Estimated by a model fitted to DFT

P-3m1 HfSe2(0001) on R-3m Ca2Pt3O8(0001) was studied in ML-r2SCAN+rVV10, where its interfacial work of separation equals 0.55 J/m^2.
P63/mmc Hf3Al3C5(0001) on Pm-3m LaCd(111) was studied in ML-r2SCAN+rVV10, where its interfacial work of separation equals 2.39 J/m^2.
cubic Ge(100) covered by cubic CdS(100) was studied in ML-r2SCAN+rVV10, where its interfacial work of separation equals 1.44 J/m^2.
C2/m NbAs2(001) on Cmc21 Ge2ON2(010) was studied in ML-r2SCAN+rVV10 (remark: this method failed a lab check: work of separation), where its interfacial work of separation equals 2.75 J/m^2.
Within ML-r2SCAN+rVV10, In(101) on NbC(110) (rock salt structure) (remark: this method has passed no lab check, and failed one on pairs that react) is found to have an interfacial work of separation of 2.32 J/m^2.
B2 TiTc(110) covered by cubic AuZn(111) was studied in ML-r2SCAN+rVV10, where its interfacial work of separation equals 3.47 J/m^2.
hexagonal Nb5N6(0001) covered by cubic YZn(110) was studied in ML-r2SCAN+rVV10, where its interfacial work of separation equals 2.39 J/m^2.
CsCl-type NdCd(111) covered by bcc Nb(110) was studied in ML-r2SCAN+rVV10, where its interfacial work of separation equals 2.69 J/m^2.
antifluorite Mg2Si(111) covered by hexagonal C(0001) was studied in ML-r2SCAN+rVV10 (remark: this method failed a lab check: work of separation), where its interfacial work of separation equals 0.46 J/m^2.
Within ML-r2SCAN+rVV10, P42/mnm IrO2(100) on F-43m BeSe(110) (remark: this method failed a lab check: work of separation) is found to have an interfacial work of separation of 1.71 J/m^2.
P4132 Mo3Al2C(110) on Pm-3n V3Si(110) was studied in ML-r2SCAN+rVV10, where its interfacial work of separation equals 5.44 J/m^2.
Within ML-r2SCAN+rVV10, antifluorite Mg2Si(110) covered by tetragonal CuInS2(110) is found to have an interfacial work of separation of 1.12 J/m^2.
Within ML-r2SCAN+rVV10, Sr(111) bonded to SrO(110) (remark: this method failed a lab check: a work of adhesion's change between two substrates) is found to have an interfacial work of separation of 1.12 J/m^2.
cubic KCl(110) covered by orthorhombic Na2PtO2(001) was studied in ML-r2SCAN+rVV10, where its interfacial work of separation equals 0.48 J/m^2.
Fm-3m Ag(111) on P4/nmm ZrS(001) was studied in ML-r2SCAN+rVV10, where its interfacial work of separation equals 0.91 J/m^2.
tetragonal NbAs(001) covered by monoclinic CuAl(11-2) was studied in ML-r2SCAN+rVV10, where its interfacial work of separation equals 3.64 J/m^2.
Within ML-r2SCAN+rVV10, monoclinic LaTaO4(100) covered by bcc Mo(110) (remark: this method failed a lab check: work of separation) is found to have an interfacial work of separation of 1.28 J/m^2.
P-62m Pd2Ge(10-10) on Fmmm Cs2P3(001) was studied in ML-r2SCAN+rVV10 (remark: this method failed a lab check: work of separation), where its interfacial work of separation equals 0.56 J/m^2.
Within ML-r2SCAN+rVV10, P-3m1 Pr2O2Se(0001) on P-3m1 CaMg2N2(10-11) is found to have an interfacial work of separation of 1.05 J/m^2.
tetragonal HgCdTe2(001) [zincblende (100)] covered by hexagonal ScB2(0001) was studied in ML-r2SCAN+rVV10 (remark: this method failed a lab check: work of separation), where its interfacial work of separation equals 2.17 J/m^2.
Within ML-r2SCAN+rVV10, Ni(111) on TaN-ended Ta2N(−12−11) (ε-Fe2N structure) (remark: this method has passed no lab check, and failed one on pairs that react) is found to have an interfacial work of separation of 4.43 J/m^2.
L12 Ni3Si(100) covered by hexagonal Ti(0001) was studied in ML-r2SCAN+rVV10, where its interfacial work of separation equals 5.82 J/m^2.
C2/m NbSb2(20-1) on C2/m Pt3Si(11-1) was studied in ML-r2SCAN+rVV10, where its interfacial work of separation equals 2.23 J/m^2.
Within ML-r2SCAN+rVV10, P42/mnm ZnSb2O6(100) on P63/mmc BaNiO3(11-20) is found to have an interfacial work of separation of 1.02 J/m^2.